Estimated by a model fitted to DFT

compound & symmetry & system & functional & remark & result \\
\hline
monoclinic ZrO2 & P21/c & Ag on Zr's site next to interstitial O & estimated hybrid DFT (HSE06) & shallow levels aren't counted & double acceptor level (−1/−2) above E$_v$ 2.07 eV \\
anatase (TiO$_2$) & - & beryllium–potassium complex (Be$_{\mathrm{Ti}}$–K$_{\mathrm{i}}$) & estimated hybrid DFT (HSE06) & shallow levels aren't counted & transition level (+1/−1) above E$_v$ 1.12 eV \\
tetragonal ZrSiO$_4$ & I4$_1$/amd & aluminum–titanium complex (Al$_{\mathrm{Si}}$–Ti$_{\mathrm{Zr}}$) & surrogate hybrid DFT (HSE06) & - & binding energy of the complex for neutral defects (positive = bound) 0.3 eV \\
2H-MoS2 & P63/mmc & Sr on Mo's site next to interstitial H & ML-estimated hybrid DFT (HSE06) & - & binding energy of the complex for Sr$_{\mathrm{Mo}}$[−2] + H$_{\mathrm{i}}$[+1] -> (Sr$_{\mathrm{Mo}}$-H$_{\mathrm{i}}$)[−1] (positive = bound) 1.39 eV \\
monoclinic HfO$_2$ & - & tin–potassium complex (Sn$_{\mathrm{Hf}}$–K$_{\mathrm{i}}$) & ML-hybrid DFT (HSE06) & - & binding energy of the complex for Sn$_{\mathrm{Hf}}$[−2] + K$_{\mathrm{i}}$[+1] -> (Sn$_{\mathrm{Hf}}$-K$_{\mathrm{i}}$)[−1] (positive = bound) 0.8 eV \\
wurtzite BeO & P63mc & Be on O's site next to Te on O's site & ML-estimated hybrid DFT (HSE06) & shallow levels aren't counted & double acceptor level (−1/−2) above E$_v$ 6.02 eV \\
ZnSe & F-43m & Mo migration by the interstitial mechanism, zinc-blende, charge +2 & surrogate DFT (r2SCAN) & - & migration barrier 0.97 eV \\
tungstenite (WS$_2$) & P6$_3$/mmc & zirconium–zirconium complex (Zr$_{\mathrm{W}}$–Zr$_{\mathrm{W}}$) & ML-hybrid DFT (HSE06) & - & binding energy of the complex for Zr$_{\mathrm{W}}$[−2] + Zr$_{\mathrm{W}}$[−1] -> (Zr$_{\mathrm{W}}$-Zr$_{\mathrm{W}}$)[−3] (positive = bound) -0.78 eV \\
4H-SiC & - & vacancy-assisted diffusion of substitutional zinc on carbon sites, q = +2 & ML-estimated DFT (r2SCAN) & - & migration barrier 4.47 eV \\
CdTe & - & beryllium–fluorine complex (Be$_{\mathrm{Cd}}$–F$_{\mathrm{Te}}$) & ML-estimated hybrid DFT (HSE06) & shallow levels aren't counted & transition level (+1/−1) above E$_v$ 1.46 eV \\
tetragonal SrTiO3 & I4/mcm & C on O's site next to Fe on Ti's site & estimated hybrid DFT (HSE06) & shallow levels aren't counted & double acceptor level (−1/−2) above E$_v$ 2.84 eV \\
Ge & - & substitutional oxygen impurity paired with an interstitial vanadium atom & ML-predicted hybrid DFT (HSE06) & shallow levels aren't counted & donor level (+1/0) above E$_v$ 0.32 eV \\
AlN & - & interstitial lithium atom paired with an interstitial vanadium atom & ML-hybrid DFT (HSE06) & shallow levels aren't counted & triple donor level (+3/+2) above E$_v$ 2.12 eV \\
β-Ga$_2$O$_3$ & - & manganese–sulfur complex (Mn$_{\mathrm{Ga}}$–S$_{\mathrm{O}}$) & ML-hybrid DFT (HSE06) & shallow levels aren't counted & transition level (+4/+3) above E$_v$ 1.19 eV \\
diamond cubic Si & Fd-3m & Sb on Si's site next to interstitial Co & ML-hybrid DFT (HSE06) & shallow levels aren't counted & double donor level (+2/+1) above E$_v$ 0.74 eV \\
GaN & - & nitrogen–sodium complex (N$_{\mathrm{i}}$–Na$_{\mathrm{i}}$) & ML-estimated hybrid DFT (HSE06) & - & binding energy of the complex for N$_{\mathrm{i}}$[−1] + Na$_{\mathrm{i}}$[+1] -> (N$_{\mathrm{i}}$-Na$_{\mathrm{i}}$)[0] (positive = bound) 1.22 eV \\